Surrogate-model predictions

ML-HSE06 run on hexagonal boron nitride, Nb–Li complex (Nb_B–Li_i) finished: binding energy E_b (positive = bound) for (Nb_B–Li_i)^{-} from Nb_B^{0} + Li_i^{-} = 3.49 eV
surrogate HSE06 run on α-Al2O3 in R-3c, Cl on O's site next to Ge on Al's site finished: binding energy E_b (positive = bound) for (Cl_O–Ge_Al)^{2+} from Cl_O^{+} + Ge_Al^{+} = -0.36 eV
ML-HSE06 run on bixbyite indium sesquioxide, Be–Ti complex (Be_In–Ti_In) (remark: shallow levels aren't counted) finished: trap level E_t − E_v (0/+) = 0.86 eV
surrogate HSE06 run on ferroelectric orthorhombic hafnium dioxide, Na–Fe complex (Na_Hf–Fe_i) finished: binding energy E_b (positive = bound) for (Na_Hf–Fe_i)^{3-} from Na_Hf^{3-} + Fe_i^{0} = 0.52 eV
ML-predicted HSE06 run on diamond cubic elemental silicon in Fd-3m, no. 227, Bi–Fe complex (Bi_Si–Fe_i) finished: binding energy E_b (positive = bound) for (Bi_Si–Fe_i)^{+} from Bi_Si^{+} + Fe_i^{0} = 0.03 eV
estimated HSE06 run on alpha-quartz silicon dioxide, Lu atom occupying a Si lattice site adjacent to the vanadium interstitial (remark: shallow levels aren't counted) finished: trap level E_t − E_v (0/+) = 4.41 eV
ML-estimated r2SCAN run on zinc-blende boron monoarsenide, migration of the Br interstitial, q=-1 finished: migration barrier = 1.53 eV
estimated HSE06 run on MgO in Fm-3m, As on O's site next to B on Mg's site finished: binding energy E_b (positive = bound) for (As_O–B_Mg)^{2-} from As_O^{-} + B_Mg^{-} = 2.12 eV
surrogate HSE06 run on wurtzite gallium(III) nitride, P–Zr complex (P_Ga–Zr_Ga) finished: binding energy E_b (positive = bound) for (P_Ga–Zr_Ga)^{+} from P_Ga^{0} + Zr_Ga^{+} = 0.64 eV
ML-HSE06 run on Si2N2O in Cmc21, interstitial C next to interstitial Ni (remark: shallow levels aren't counted) finished: trap level E_t − E_v (0/+) = 2.41 eV
estimated HSE06 run on zinc-blende gallium(III) arsenide, migration of the Fe interstitial, q=+2 finished: migration barrier = 0.61 eV
ML-predicted HSE06 run on 4H-carborundum, Li–Na complex (Li_i–Na_i) finished: binding energy E_b (positive = bound) for (Li_i–Na_i)^{0} from Li_i^{-} + Na_i^{+} = 1.08 eV